ML-r²SCAN+rVV10 predicts that Sm2NiGe in R3m (remark: probably metallic, and in good metals electrons carry most of the heat) has a minimum lattice thermal conductivity of 0.53 W/mK.
ML-DFT-r2SCAN predicts that calcium tetraborate in P-1 has a m_h* along c of 3 m0.
ML-DFT-r2SCAN predicts that BiGa3Sr4S10 in Pm has a ΔE(VB1–VB2) of 0.13 eV.
ML-DFT-r2SCAN gives SnGa2MgP4 in I-42m a ⟨ħω_LO⟩ of 45 meV.